Estimated by a model fitted to DFT

| Compound | Theory | Remark | Work of separation per unit area [J/m²] |
|---|---|---|---|
| SrHfO3(010) [Pnma] on a BaWO4(001) [I41/a] substrate | estimated r²SCAN+rVV10 | - | 1.5 |
| Nb5Se4(100) [I4/m] on a NbTe4(100) [P4/mcc] substrate | estimated r²SCAN+rVV10 | - | 0.44 |
| Tl(10-11) [P63/mmc] on a HfSi(001) [Pnma] substrate | estimated r²SCAN+rVV10 | - | 1.42 |
| Pm-3m TmAu(100) on Fm-3m Co2MnSi(111) | estimated r²SCAN+rVV10 | - | 3.94 |
| P4/mbm Nb3Si2(100) on C2/m TaTe2(20-1) | estimated r²SCAN+rVV10 | - | 1.97 |
| NbSi2(0001) [P6222] on an Y5Si3(10-10) [P63/mcm] substrate | estimated r²SCAN+rVV10 | - | 3.05 |
| R-3m PtCoO2(0001) on Pm-3n W(110) | estimated r²SCAN+rVV10 | - | 7.01 |
| Fm-3m TaC(100) on Cmcm BaPd(111) | estimated r²SCAN+rVV10 | - | 1.44 |
| CuAl2(110) [I4/mcm] on an AuSn(0001) [P63/mmc] substrate | estimated r²SCAN+rVV10 | - | 2.56 |
| TaN(100) [Fm-3m] on a Mn2Au(110) [I4/mmm] substrate | estimated r²SCAN+rVV10 | - | 2.23 |
| Pnma TiSi(110) on P-6m2 MoP(10-10) | estimated r²SCAN+rVV10 | - | 2.69 |
| Ta3Al2C(100) [P4132] on a Cs2TeCl6(110) [Fm-3m] substrate | estimated r²SCAN+rVV10 | this method failed a lab check: work of separation | 1.38 |